Estimates for ideal, clean interfaces

ML-r2SCAN+rVV10 gives Fm-3m Ag(100) on R-3m MgCN2(11-20) (remark: this method failed a lab check: work of separation) a work of separation of 0.6 J/m^2.
ML-r2SCAN+rVV10 gives Fe3Si(110) (Fm-3m)/Sr(10-11) (P6_3/mmc) a work of separation of 1.8 J/m^2.
ML-r2SCAN+rVV10 gives Cmcm ScSi(010) on P4/mmm TaRu(110) a work of separation of 3.2 J/m^2.
ML-r2SCAN+rVV10 predicts that TiRu(100) (Pm-3m)/NbRu(101) (P4/mmm) has a work of separation of 5.1 J/m^2.
ML-r2SCAN+rVV10 gives TaIrTe4(001) (Pmn2_1)/Li3N(11-20) (P6/mmm) (remark: this method failed a lab check: work of separation) a work of separation of 1 J/m^2.
ML-r2SCAN+rVV10 predicts that the AgMg(110)/Mo-ended CuAl2-structured Mo2B(001) interface (remark: this method has passed no lab check, and failed one on pairs that react) has a work of separation of 3 J/m^2.
ML-r2SCAN+rVV10 gives I41/amd YSi2(001) on P42/mnm MoO2(001) a work of separation of 1.5 J/m^2.
ML-r2SCAN+rVV10 gives MnPt(001) (P4/mmm)/Ti2C(100) (Fd-3m) a work of separation of 3.3 J/m^2.